Properties predicted by machine learning for materials that may not exist (not first-principles results):

[ML-r²SCAN] Al23TlZn7Rh31 [P4/mmm]: R(450 nm) = 46.3 %
[ML-r²SCAN] Sb2ZnGe [P21/m]: single-crystal elastic constant C13 = 29 GPa